# Approximate values from a learned model for possibly hypothetical materials

With ML-r2SCAN shifted to the HSE06 gap, we obtain for CuC2N8·H2O (C2/c) an index of refraction along c at a wavelength of 589 nm of 1.83.